formula & symmetry & system & theory & remark & (0/+) thermodynamic transition level above the valence band edge [eV] \\
\hline
AISe (AgInSe2) & P-4m2 & substitutional scandium on the indium site (Sc_{In}) & ML-DFT-HSE06 & further charges may be stable & 0.0 \\
Zn2TeSe & P3m1 & substitutional chromium on the zinc site (Cr_{Zn}) & ML-r²SCAN+rVV10 with HSE06 band edges & further charges may be stable & 0.2 \\
CdCu2GeTe3S & Cm & substitutional vanadium on the germanium site & ML-DFT-HSE06 & further charges may be stable & 0.0 \\
trirutile magnesium ditantalate & - & substitutional ytterbium on the magnesium site (Yb_{Mg}) & ML-r²SCAN with HSE06 band edges & further charges may be stable & 3.6 \\
Ca5SeO4 & C2/m & selenium interstitial (Se_{i}) & ML-DFT-HSE06 & further charges may be stable & 0.7 \\
ZrOS & P213 & V on Zr's site & ML-DFT-HSE06 & further charges may be stable & 0.6 \\
Sc3YO6 & Ia-3 & substitutional zirconium on the yttrium site (Zr_{Y}) & ML-DFT-HSE06 & further charges may be stable & 5.0 \\
TiAg3LiSe4 & P-43m & substitutional niobium on the titanium site (Nb_{Ti}) & ML-DFT-HSE06 & further charges may be stable & 1.2 \\